Estimated by a model fitted to DFT

wurtzite GaN, Cu at an interstitial site adjacent to a single Fe atom replacing Ga by ML-HSE06 => defect-pair binding energy for Fe_Ga(-1) + Cu_i(+1) → Fe_Ga–Cu_i(0) 1.2 eV